Estimates for ideal, clean interfaces

According to ML-predicted r2SCAN+rVV10, AgYTe2(001) with a Ra(100) overlayer (remark: this method failed a lab check: work of separation) has an interface separation energy of 0.79 J m-2. According to ML-predicted r2SCAN+rVV10, WSe2(0001) with an OsAl2(101) overlayer has an interface separation energy of 0.6 J m-2.